Properties predicted by machine learning for possibly hypothetical materials (not calculations):

With ML-r2SCAN with HSE06 band edges, we obtain for Cl incorporated on the O sublattice in triclinic Hf₃O₁₂SnSr₄ (P1̄, no. 2) (remark: further charges may be stable) a (+/0) defect level above the top of the valence band of 5.04 eV.
With ML-r2SCAN, we obtain for tetragonal CuMnNb₃O₈ (P4̄2₁m, no. 113) an enthalpy of formation of -2.48 eV per atom.
With ML-r2SCAN, we obtain for a neutral Al-site vacancy in orthorhombic Al₈GeO₁₄ (Pmc2₁, no. 26) (Al-rich) an E_form of 11.97 eV.
With ML-r2SCAN+rVV10, we obtain for orthorhombic Ca₃O₁₄P₂Y₄ (P222₁, no. 17) an enthalpy of formation of -3.47 eV per atom.
With ML-r2SCAN, we obtain for monoclinic HfN₃TaZr (C2/m, no. 12) an enthalpy of formation of -1.67 eV per atom.
With ML-r2SCAN+rVV10 with HSE06 band edges, we obtain for Pt(111) on top of BaWO₄(001) a barrier height ΦBn of 2.88 eV.
Calculations on amorphous B₀.₈₁Sc₀.₁₂Al₀.₀₇O₀.₆N₀.₆ with ML-r2SCAN with HSE06's shift (remark: a learned potential made the glass; this method failed a lab check) yield an estimated E_Tauc of 4.56 eV.
Calculations on amorphous 33.6Al₂O₃-47.3SiO₂-19.1K₂O (mol%) with ML-r2SCAN+rVV10 (remark: a learned potential made the glass) yield a ρ of 2.38 g cm⁻³.
With ML-r2SCAN, we obtain for monoclinic FeMn₃Zr₂ (C2, no. 5) an electron-phonon resistivity at 300 K of 107 micro-ohm cm.
Calculations on an In₀.₄₃₇₅Ga₀.₅₆₂₅As/Al₀.₆₂₅Ga₀.₃₇₅As₀.₂₅Sb₀.₇₅ heterostructure, (001) orientation, at the in-plane lattice constant of GaAs with ML-HSE06 with spin–orbit coupling (remark: this method failed a lab check) yield a conduction band offset (Al₀.₆₂₅Ga₀.₃₇₅As₀.₂₅Sb₀.₇₅ relative to In₀.₄₃₇₅Ga₀.₅₆₂₅As) of 0.47 eV.
Calculations on Si15H18Cl2O2 (P1) with ML-HSE06 yield an estimated bandgap of 3.59 eV.
Calculations on an In₀.₆₈₇₅Al₀.₃₁₂₅P/InAs₀.₂₅P₀.₇₅ heterostructure, (001) orientation, at the in-plane lattice constant of GaSb with ML-HSE06 with spin–orbit coupling (remark: this method failed a lab check) yield a conduction band offset (InAs₀.₂₅P₀.₇₅ relative to In₀.₆₈₇₅Al₀.₃₁₂₅P) of -0.45 eV.
Calculations on amorphous Si₃₄B₆₁O₅ (2.349 g/cm3) with ML-r2SCAN+rVV10 (remark: a learned potential made the glass) yield an energy of formation ΔEf of 0.11 eV per atom.
Calculations on amorphous 78Ta₂O₅-22La₂O₃ (mol%) with ML-r2SCAN (remark: a learned potential made the glass) yield a per-atom formation energy of -3.05 eV per atom.
Calculations on rhombohedral GeO₁₂S₃Zn (R3c, no. 161) with ML-r2SCAN yield a high-frequency dielectric constant of 2.67.
Calculations on K0.5Ag0.5TaO3/Ba0.5Ca0.5Zr0.25Hf0.75O3 on KNbO3(001) with an ML model of a dielectric-dependent hybrid with spin–orbit coupling (remark: this method failed a lab check) yield a valence band offset (K₀.₅Ag₀.₅TaO₃ relative to Ba₀.₅Ca₀.₅Zr₀.₂₅Hf₀.₇₅O₃) of 0.53 eV.
With ML-r2SCAN, we obtain for Ni5Mg3O12 (P-1) a B0 of 147 GPa.
Calculations on MnGe2As3 (R3m) with ML-r2SCAN yield an estimated bandgap of 0.00 eV.
Calculations on hexagonal Pd₄SrZn₆ (P6̄m2, no. 187) with ML-r2SCAN yield a B0 of 103 GPa.
With ML-r2SCAN, we obtain for amorphous Co79Zn12Y9 (remark: a learned potential made the glass) a ρ of 8.05 g cm⁻³.
With ML-r2SCAN+rVV10, we obtain for MgGaS2Cl (R3m) an effective hole mass of 1.96 m_e.
With ML-RPBE, we obtain for hexagonal MoN₄Sc₂(101̄0) (P6₃/mmc, no. 194) a DFT-RPBE adsorption energy E_ads of H of -0.50 eV.
With ML-r2SCAN+rVV10, we obtain for Te₄O₉(0001) with a rhombohedral MoS₂(0001) overlayer (remark: this method failed a lab check) an interface separation energy of 0.29 J/m2.
Calculations on monoclinic AgBiO₂ (C2/c, no. 15) with ML-r2SCAN, without spin-orbit coupling, over all directions yield an average electron effective mass of 0.63 m_e.
Calculations on B and Li on each other's sites in rhombohedral B₇Li₇NiSe₁₉Zn₄ (R3m, no. 160) (charge: 0) with ML-r2SCAN yield an E_f (close antisite pair) of 1.93 eV.
Calculations on tetragonal As₂BIn(101) (I4̄2d, no. 122) (from the bulk band edges) with ML-HSE06 yield an ionization potential of 4.72 eV.
Calculations on amorphous 53.7GeO₂-32TiO₂-9.1Al₂O₃-5.1Sc₂O₃ (mol%) with ML-r2SCAN with HSE06's shift (remark: a learned potential made the glass; this method failed a lab check) yield an estimated E_Tauc of 4.55 eV.
With ML-r2SCAN, we obtain for orthorhombic GdO₆ScU(100) (Pmmn, no. 59) an ionization potential of 6.48 eV.
With ML-r2SCAN, we obtain for monoclinic Ag₃Bi₈Rh (P2/m, no. 10) an electron-phonon resistivity at 300 K of 37.9 micro-ohm cm.
Calculations on monoclinic AsKMgNa₄O₁₈Si₆ (P2₁, no. 4) with ML-HSE06 yield an estimated bandgap of 5.82 eV.
With ML-r2SCAN+rVV10, we obtain for a neutral Hf-site vacancy in monoclinic HfNbS₄ (P2/m, no. 10) (Hf-rich) an E_form of 5.99 eV.
With ML-r2SCAN+rVV10, we obtain for the Ta₃Cl₈ homobilayer (remark: this method failed a lab check) a separation work of 0.234 J/m2.